Formula; Symmetry; Theory; mh [m_e]
Ba4O12PbZr3; Im-3m, no. 229; ML-r2SCAN; 2.11
In2PaBr6; P21/c; ML-r2SCAN+rVV10; 27.1